Surrogate-model predictions for materials that may not exist (not simulated directly):

ML-r2SCAN+D4 gives the (010) surface of La3NSe3 in Pnma an E_vac − E_VBM of 5.0 eV.
ML-r2SCAN+rVV10 gives the (101) surface of AgCd2InS4 in I-42m an E_vac − E_VBM of 6.0 eV.